Properties predicted by machine learning (not simulated directly)

ML-r2SCAN+rVV10 run on amorphous SnSe (atomic ratio Sn:Se = 16:84) (remark: a learned potential made the glass) finished: density = 4.5 g cm⁻³
ML-DFT-r2SCAN run on amorphous FeBP (atomic ratio Fe:B:P = 80:3:17) (remark: a learned potential made the glass) finished: density = 7.2 g cm⁻³